Values estimated by a neural network (not first-principles results):

| Formula | Space group | Theory | Intrinsic resistivity at 300 K [μΩ·cm] |
|---|---|---|---|
| CaNdAs4 | Cm | ML-r²SCAN | 72 |
| Ga2CuSnPo | P4/mmm | ML-r²SCAN | 26.4 |
| Hf5Ru4Au | P4/mmm | ML-r²SCAN | 15.4 |
| BaCa4Ga2Ge | P4/nmm | ML-r²SCAN | 82 |
| Tb9Dy6Sn2SbTe20 | R-3m | ML-r²SCAN | 65 |
| Zr3AlGeO3 | Pmc2_1 | ML-PBEsol | 44.1 |
| Sc2IrAs | Cmcm | ML-PBEsol | 47 |
| YCu2Ag2Pd | P-42m | ML-PBEsol + spin-orbit coupling | 11.1 |